Machine-learning estimates, not calculations

1. ferroelectric orthorhombic HfO2, Lu on Hf's site next to Sr on Hf's site: ML-estimated HSE06 association energy for Lu_Hf(-1) + Sr_Hf(-2) → Lu_Hf–Sr_Hf(-3) -0.3 eV